ZrF4 in P21/c, interstitial H / ML-r2SCAN with HSE06 band edges (remark: further charges may be stable) / (1+/0) donor level above the valence band 6.37 eV
triclinic Hf3GeO8 in P-1, missing oxygen atom / ML-r2SCAN with HSE06 band edges (remark: further charges may be stable) / (1+/0) donor level above the valence band 3.00 eV
tetragonal AmVO4 in I4_1/amd, antisite vanadium on the americium sublattice / ML-DD-RSH-CAM (remark: further charges may be stable) / (1+/0) donor level above the valence band 2.02 eV
tetragonal AgAlS2 in P-4m2, sulfur self-interstitial / ML-DD-RSH-CAM (remark: further charges may be stable) / (1+/0) donor level above the valence band 0.68 eV
orthorhombic Fr3Fe2IO8 in Cmcm, missing oxygen atom / ML-r2SCAN with HSE06 band edges (remark: further charges may be stable) / (1+/0) donor level above the valence band 1.48 eV
hexagonal RaSr2In6O12 in P-6, oxygen self-interstitial / ML-HSE06 hybrid DFT (remark: further charges may be stable) / (1+/0) donor level above the valence band 0.86 eV
hexagonal Na2ZrSi3O9 in P6_3/m, missing sodium atom / ML-DD-RSH-CAM (remark: further charges may be stable) / (1+/0) donor level above the valence band 1.36 eV
monoclinic YSc3Se6 in P2_1/m, substitutional manganese on the scandium site / ML-HSE06 hybrid DFT (remark: further charges may be stable) / (1+/0) donor level above the valence band 0.01 eV
ZnGa2GeO6 in P41212, O vacancy / ML-r2SCAN with HSE06 band edges (remark: further charges may be stable) / (1+/0) donor level above the valence band 2.90 eV
BeAs2 in C2/c, S on As's site / ML-r2SCAN with HSE06 band edges (remark: further charges may be stable) / (1+/0) donor level above the valence band 0.48 eV
orthorhombic Sr3AlSb3 in Cmce, substitutional erbium on the strontium site / ML-r2SCAN+rVV10 with HSE06 band edges (remark: further charges may be stable; 4f levels left out) / (1+/0) donor level above the valence band 1.05 eV
tetragonal ZnGa2SiO6 in P4_2/nmc, substitutional chlorine on the oxygen site / ML-DD-RSH-CAM (remark: further charges may be stable) / (1+/0) donor level above the valence band 6.39 eV